Machine-learning estimates, not calculations

[surrogate r2SCAN+rVV10] Fm-3m CaO(100) on P4/mbm KAlF4(001): ideal work of separation (W_sep) = 0.47 J/m^2
[surrogate r2SCAN+rVV10] MoSe2(0001)/CaCrO4(101) stack: ideal work of separation (W_sep) = 0.31 J/m^2
[surrogate r2SCAN+rVV10] AuSn(0001)/K(111) stack: ideal work of separation (W_sep) = 1.34 J/m^2
[surrogate r2SCAN+rVV10] P6/mmm AlB2(10-12) on Fm-3m RbH(110) (remark: this method failed a lab check: work of separation): ideal work of separation (W_sep) = 0.62 J/m^2
[surrogate r2SCAN+rVV10] InTe(111)/YSi(010) stack: ideal work of separation (W_sep) = 1.67 J/m^2
[surrogate r2SCAN+rVV10] Pmmn Cu3Al(001) on Pnma TlAgTe(001) (remark: this method failed a lab check: work of separation): ideal work of separation (W_sep) = 1.4 J/m^2
[surrogate r2SCAN+rVV10] Na(111)/Ru(0001) stack: ideal work of separation (W_sep) = 1.6 J/m^2
[surrogate r2SCAN+rVV10] Pnma NiSi(111) on Fm-3m DyH2(110): ideal work of separation (W_sep) = 2.53 J/m^2
[surrogate r2SCAN+rVV10] FePt(001)/Cu2CdSnTe4(001) stack (remark: this method failed a lab check: work of separation): ideal work of separation (W_sep) = 2.54 J/m^2
[surrogate r2SCAN+rVV10] Rh(111)/Fe3C(110) stack: ideal work of separation (W_sep) = 5.16 J/m^2
[surrogate r2SCAN+rVV10] Ba2ZnAs2(010)/LiI(100) stack: ideal work of separation (W_sep) = 0.38 J/m^2
[surrogate r2SCAN+rVV10] R-3c Ni3C(10-14) on Fm-3m ZrN(100): ideal work of separation (W_sep) = 3.39 J/m^2